Surrogate-model predictions

According to ML-estimated HSE06, substitutional niobium on the hafnium sublattice next to a lithium atom at an interstitial site in polar orthorhombic HfO2 (remark: shallow levels aren't counted) has a ε(-3/-4) − E_V of 5.71 eV.
According to surrogate HSE06, Ti interstitial with charge +3 in 4H-SiC has a migration barrier of 2.59 eV.